Estimated by a model fitted to DFT

monoclinic HfO₂, Lu_Hf–Mg_Hf pair / ML-estimated HSE06 / E_b (> 0 is attractive) for Fermi level in the middle of the gap -0.33 eV
beta-SiC, Sb_C–Vac_C pair / ML-estimated HSE06 / E_b (> 0 is attractive) for Sb_C[+1] + Vac_C[0] + e⁻ -> (Sb_C–Vac_C)[0] 1.97 eV